Estimates, from a fitted model

For each compound: ML-estimated Debye temperature [kelvin]; ML-estimated energy of formation [eV/atom]
YRh$_{2}$Sn 300 -0.9
YTe$_{5}$Pd 170 -0.71
Ba2HfIrO6 390 -2.8
RbMn$_{2}$Te$_{2}$ 160 -0.74
cubic DyBrO$_{4}$ (F-43m) 290 -1.5
SrPt$_{0.94}$Ga$_{0.06}$Ge 210 -0.9
Mn$_{4}$As$_{3}$ 290 -0.32
ZrMg$_{2}$ 350 -0.08
TbCuPO 350 -2.0
CeCo5Sb3 310 -0.39
Tl$_{2}$Bi 92 -0.03
AgGe$_{3}$ 260 0.09
YCrSb$_{3}$ 230 -0.56
tetragonal PPtC$_{2}$ (P4/mmm) 310 0.26
tetragonal SrZnAsF (P4/nmm) 320 -2.0
BaCu4Sb 230 -0.29